A fitted model's guesses for real and hypothetical materials (not simulated directly).

ML-r2SCAN meta-GGA predicts that Ni2PdPt3 in P4mm has an absorption of a small sphere in water (700 to 1350 nm) of 2.65 μm²/μm³.
ML-r2SCAN meta-GGA gives hexagonal YIr3Si2 in No. 191 an absorption of a small sphere in water (700 to 1350 nm) of 4.20 μm²/μm³.
ML-r2SCAN meta-GGA gives tetragonal Ba2Sr6Zn3RhAu4N4 in No. 82 an absorption of a small sphere in water (700 to 1350 nm) of 10.1 μm²/μm³.
ML-r2SCAN meta-GGA gives cubic GaIr3 in No. 221 an absorption of a small sphere in water (700 to 1350 nm) of 3.14 μm²/μm³.
ML-r2SCAN meta-GGA predicts that Ca3Sc3ZnCu2 in P4/nmm has an absorption of a small sphere in water (700 to 1350 nm) of 6.38 μm²/μm³.
ML-r2SCAN meta-GGA gives orthorhombic CeAl4 in No. 74 an absorption of a small sphere in water (700 to 1350 nm) of 3.37 μm²/μm³.
ML-r2SCAN meta-GGA predicts that monoclinic Ti4Zr2C3P3 in No. 15 has an absorption of a small sphere in water (700 to 1350 nm) of 6.04 μm²/μm³.
ML-r2SCAN meta-GGA gives monoclinic O2RhSi2 in No. 12 an absorption of a small sphere in water (700 to 1350 nm) of 7.36 μm²/μm³.
ML-r2SCAN+rVV10 predicts that monoclinic Ba14ZnPd5Rh2 in No. 8 has an absorption of a small sphere in water (700 to 1350 nm) of 8.9 μm²/μm³.
ML-r2SCAN meta-GGA predicts that Ca2AgGa in Amm2 has an absorption of a small sphere in water (700 to 1350 nm) of 6.20 μm²/μm³.
ML-r2SCAN meta-GGA predicts that cubic RhAg7 in No. 225 has an absorption of a small sphere in water (700 to 1350 nm) of 3.27 μm²/μm³.
ML-r2SCAN meta-GGA predicts that hexagonal Fe4Au3 in No. 191 has an absorption of a small sphere in water (700 to 1350 nm) of 4.54 μm²/μm³.
ML-r2SCAN meta-GGA predicts that tetragonal Sr3Ta2MnAl7 in No. 123 has an absorption of a small sphere in water (700 to 1350 nm) of 5.42 μm²/μm³.
ML-r2SCAN meta-GGA gives rhombohedral LaPdAg2Ga4 in No. 166 an absorption of a small sphere in water (700 to 1350 nm) of 5.21 μm²/μm³.
ML-r2SCAN meta-GGA predicts that Zn4Cu18Ag6GeIr3 in Cmm2 has an absorption of a small sphere in water (700 to 1350 nm) of 3.55 μm²/μm³.
ML-r2SCAN meta-GGA gives LaY2InNi in Cmcm an absorption of a small sphere in water (700 to 1350 nm) of 6.02 μm²/μm³.
ML-r2SCAN meta-GGA gives orthorhombic Sc3Cd2Sn3 in No. 63 an absorption of a small sphere in water (700 to 1350 nm) of 5.10 μm²/μm³.
ML-r2SCAN+rVV10 gives La6SnSb2S15 in P4/mmm an absorption of a small sphere in water (700 to 1350 nm) of 3.08 μm²/μm³.
ML-r2SCAN meta-GGA predicts that Sc3NS2 in P-1 has an absorption of a small sphere in water (700 to 1350 nm) of 14.9 μm²/μm³.
ML-r2SCAN meta-GGA predicts that YbPt2Si2 in P4/nmm has an absorption of a small sphere in water (700 to 1350 nm) of 5.65 μm²/μm³.
ML-r2SCAN meta-GGA gives cubic V3In2C in No. 213 an absorption of a small sphere in water (700 to 1350 nm) of 4.82 μm²/μm³.
ML-r2SCAN+rVV10 predicts that PtPTe in Pmn21 has an absorption of a small sphere in water (700 to 1350 nm) of 7.76 μm²/μm³.
ML-r2SCAN meta-GGA gives monoclinic Ta4S in No. 13 an absorption of a small sphere in water (700 to 1350 nm) of 4.00 μm²/μm³.
ML-r2SCAN meta-GGA gives orthorhombic Y2Pd4Ca3 in No. 64 an absorption of a small sphere in water (700 to 1350 nm) of 5.88 μm²/μm³.
ML-r2SCAN meta-GGA predicts that orthorhombic VIr2Al8 in No. 71 has an absorption of a small sphere in water (700 to 1350 nm) of 4.37 μm²/μm³.
ML-r2SCAN meta-GGA predicts that TiAu3Zn2 in P4/mmm has an absorption of a small sphere in water (700 to 1350 nm) of 4.17 μm²/μm³.
ML-r2SCAN meta-GGA gives orthorhombic IrTiNb14 in No. 65 an absorption of a small sphere in water (700 to 1350 nm) of 3.69 μm²/μm³.
ML-r2SCAN meta-GGA predicts that monoclinic FeAu2In in No. 14 has an absorption of a small sphere in water (700 to 1350 nm) of 3.77 μm²/μm³.
ML-r2SCAN+rVV10 predicts that hexagonal Hf4SnC3 in No. 194 has an absorption of a small sphere in water (700 to 1350 nm) of 5.99 μm²/μm³.
ML-r2SCAN meta-GGA gives tetragonal Ti2Ni3Ir3Pt8 in No. 139 an absorption of a small sphere in water (700 to 1350 nm) of 2.80 μm²/μm³.
ML-r2SCAN meta-GGA gives trigonal LiYCu2P2 in No. 164 an absorption of a small sphere in water (700 to 1350 nm) of 2.98 μm²/μm³.
ML-r2SCAN meta-GGA gives orthorhombic PtCu4Sn in No. 47 an absorption of a small sphere in water (700 to 1350 nm) of 3.40 μm²/μm³.